Calculated results with some random noise added

Task: estimate the approximate HSE06 result for Sn substituting for Ga adjacent to N substituting for As in ZB GaAs.
Answer: (+1/0) level measured from the valence band maximum 1.21 eV

Q: What does approximate HSE06 give for Li on Al's site next to Si on Al's site in wurtzite AlN?
A: The complex binding energy for total charge 0 is 1.01 eV.

Q: What does approximate HSE06 give for C on S's site next to a vacancy of S in molybdenite (MoS2) (P63/mmc)?
A: The binding energy (positive if they attract) (C_S(-1) + v_S(0) → C_S–v_S(-1)) is 0.93 eV.

Q: What does approximate HSE06 give for the Be_Ga-F_O pair in β-Ga2O3?
A: The binding energy for E_F pinned at mid-gap is 0.83 eV.

Task: estimate the approximate r2SCAN result for vacancy-mediated Ti_Pt (V_Pt partner) in Pt (Fm-3m) (fcc) (remark: The lowest form has the vacancy as far from the guest as the definition allows, so they may repel, and be kept together only by the definition).
Answer: long-range migration barrier (in all three dimensions) 1.46 eV

Task: estimate the approximate HSE06 result for the Hf_Al-Si_Al pair in alpha-Al2O3 (R-3c) (remark: Hf_Al–Si_Al(-4) can rearrange into a lower defect; some electrons of Hf_Al–Si_Al(-4) may be the host's own; some electrons of Si_Al(-3) may be the host's own).
Answer: pair binding energy (Hf_Al(-1) + Si_Al(-3) → Hf_Al–Si_Al(-4)) 2.25 eV

Q: What does approximate HSE06 give for aluminum at a silicon site beside an aluminum atom occupying a silicon site in zircon, ZrSiO4 (remark: Al_Si–Al_Si(+2) can rearrange into a lower defect; the host may rearrange around Al_Si–Al_Si(+2); the host may rearrange around Al_Si–Al_Si(+1))?
A: The transition level below conduction band (+2/+1) is 6.49 eV.

Q: What does approximate r2SCAN give for interstitial F in rock-salt TiC?
A: The diffusion barrier (in all three dimensions) is 4.66 eV.

Q: What does approximate HSE06 give for the V_B defect as a nearest neighbour of an empty As lattice site in zinc-blende BAs (remark: v_As–v_B(-2) can rearrange into a lower defect; v_As–v_B can rearrange into a lower defect)?
A: The E(-2/-3) − E_VBM is 2.15 eV.

Task: estimate the approximate r2SCAN result for interstitial Cu atoms in the +1 charge state in InP (zinc-blende).
Answer: long-range migration barrier (in all three dimensions) 0.79 eV

Q: What does approximate HSE06 give for the C_Ga-V_Ga pair in wurtzite GaN (P63mc)?
A: The transition level above valence band (+1/0) is 1.35 eV.

Task: estimate the approximate HSE06 result for Ca in place of one Y atom next to substitutional Hf on the Y sublattice in cubic Y2O3.
Answer: ε(+1/0) above the valence band maximum -0.02 eV

Task: estimate the approximate HSE06 result for Hf on Si's site next to Si on N's site in β-Si3N4.
Answer: pair binding energy at total charge 0 0.56 eV

Q: What does approximate HSE06 give for La on Zr's site next to Si on Hf's site in HfZrO4 (Pc) (an ordered alloy) (remark: the host may rearrange around La_Zr–Si_Hf(+2); the host may rearrange around La_Zr(+1))?
A: The complex binding energy for total charge +2 is 0.61 eV.

Q: What does approximate HSE06 give for a Nb atom occupying a Zr site beside Cl substituting for O in monoclinic ZrO2 (P21/c)?
A: The binding energy (positive if they attract) (Cl_O(-1) + Nb_Zr(-1) → Cl_O–Nb_Zr(-2)) is 0.17 eV.

Q: What does approximate r2SCAN give for mobile interstitial K, q = +1 in ZnSe (F-43m) (zinc-blende)?
A: The migration barrier (in all three dimensions) is 0.42 eV.

Q: What does approximate HSE06 give for the V_O-V_O complex in orthorhombic Si2N2O (remark: v_O–v_O(+4) may not be converged)?
A: The complex binding energy for total charge +4 is -1.72 eV.

Task: estimate the approximate HSE06 result for B on N's site next to B on N's site in h-BN.
Answer: E(+1/0) − E_VBM 1.01 eV

Q: What does approximate HSE06 give for O vacancy in cubic Sc2O3 (remark: at or just beyond a band edge in HSE06)?
A: The E(-1/-2) − E_VBM is 5.88 eV.

Task: estimate the approximate HSE06 result for migration of interstitial chlorine in GaSb (F-43m) (zinc-blende, charge -1).
Answer: migration barrier (in all three dimensions) 1.19 eV

Q: What does approximate HSE06 give for C on O's site next to interstitial K in α-quartz SiO2 (P3221)?
A: The transition level below conduction band (+1/0) is 4.26 eV.

Task: estimate the approximate HSE06 result for the Te_Si-Te_Si complex in silicon.
Answer: energy released by the reaction Te_Si(0) + Te_Si(0) → Te_Si–Te_Si(0) 1.48 eV

Q: What does approximate r2SCAN give for H interstitial in WC-type TaN?
A: The kinetic barrier to long-range diffusion (along [0 0 1]) is 1.63 eV.

Q: What does approximate HSE06 give for a single Mg atom replacing C next to the P_C substitutional defect in diamond?
A: The pair binding energy at total charge 0 is 1.17 eV.

Task: estimate the approximate HSE06 result for S on O moving with a neighbouring V_O, q = +2 in SrTiO3 (I4/mcm) (tetragonal).
Answer: kinetic barrier to long-range diffusion (in all three dimensions) 0.96 eV

Task: estimate the approximate HSE06 result for a single H interstitial and interstitial H on neighbouring sites in diamond-cubic Ge (Fd-3m).
Answer: binding energy in the neutral charge state 2.67 eV

Q: What does approximate HSE06 give for a nearest-neighbor pair of Ta substituting for Hf and Si substituting for Hf in monoclinic HfO2?
A: The binding energy with pair and constituents neutral is 0.52 eV.

Q: What does approximate r2SCAN give for Cu migration by the interstitial mechanism in ZnO (P63mc) (wurtzite, charge +1)?
A: The kinetic barrier to long-range diffusion (within the (0 0 1) plane) is 0.78 eV.

Task: estimate the approximate HSE06 result for interstitial vanadium diffusion in GaP (q=+2, unpaired electrons: 3).
Answer: migration energy (E_m) for three-dimensional transport 1.6 eV

Q: What does approximate HSE06 give for the N_O-V_O complex in crystalline InGaZnO4, with Ga and Zn ordered in rows (remark: the host may rearrange around N_O–v_O(+7); N_O–v_O(+7) may not be converged; N_O(+5) may not be converged)?
A: The binding energy with the Fermi level at the valence band's top is -1.75 eV.

Task: estimate the approximate HSE06 result for substitutional arsenic on the silicon sublattice next to substitutional carbon on the silicon sublattice in 4H-SiC (remark: at or just beyond a band edge in HSE06).
Answer: +1/-1 ionization level above the VBM 3.08 eV

Task: estimate the approximate r2SCAN result for the +2 state of Mn atom at an interstitial site in rhombohedral YOF (unpaired electrons: 5) (remark: In r2SCAN the search met a form with two or more host atoms on other elements' sites, 2.6 eV under the path's top).
Answer: kinetic barrier to long-range diffusion (within the (0 0 1) plane) 3.33 eV